Values estimated by a neural network for possibly hypothetical materials

Calculations on antiferroelectric PbZrO3 (001) deposited on orthorhombic FeSe2 (101) with ML-r²SCAN+rVV10 (remark: this method failed a lab check) yield a separation work of 0.7 J/m^2.

With ML-HSE, we obtain for Ca2SrBaP4O16 [C2/m, No. 12] an ε_inf of 2.6.

Calculations on amorphous B55Ta29H16 at 1.849 g/cm³ with ML-r²SCAN+rVV10 (remark: a learned potential made the glass) yield a ΔEf of -0.2 eV/atom.

With ML-r²SCAN+rVV10, we obtain for hexagonal PbI2 (0001) [4H polytype] deposited on cubic HfO2 (111) (remark: this method failed a lab check) a separation work of 0.3 J/m^2.

With ML-r²SCAN with HSE06 band edges, we obtain for a C-on-O substitution (C(O)) in La2O4 [C2/m, No. 12] (remark: further charges may be stable) a (0/1+) CTL above the VBM of 2.5 eV.

Calculations on a Mg-on-In substitution (Mg(In)) in In2Ge2O7 [Fd-3m, No. 227] with ML-DD-RSH-CAM (remark: further charges may be stable) yield a (1-/0) CTL above the VBM of 1.6 eV.

Calculations on La3Zr2ZnC4 [Pmmm] with ML-r²SCAN yield a formation enthalpy of -0.4 eV/atom.

With ML-r²SCAN, we obtain for CuTa/a-Al2O3, with 7 interfacial O atoms per nm² (remark: a learned potential made the glass) a rigid work of separation of 2.4 J/m^2.

Calculations on a neutral Se vacancy in VGePtSe6 [P1] (Se-rich) with ML-r²SCAN yield an energy of formation of 1.2 eV.

Calculations on amorphous Ge43As30Te21S6 with ML-r²SCAN (remark: a learned potential made the glass) yield a DC dielectric constant of 24.

Calculations on Fm-3m Li2Se(111) on F-43m GaAs(111)A, fit 3 with ML-r²SCAN+rVV10 with HSE06 band edges yield a valence band offset Ev(Li2Se) − Ev(GaAs) of -1.8 eV.

Calculations on La3Ru/a-HfO2, with 2 interfacial O atoms per nm² with ML-r²SCAN (remark: a learned potential made the glass) yield a rigid work of separation of 3.3 J/m^2.